Compound; Space group; Theory; Refractive index extrapolated to infinite wavelength
NaMgScTeSe2; Imm2, orthorhombic; ML-r2SCAN shifted to the HSE06 gap with spin–orbit coupling; 2.54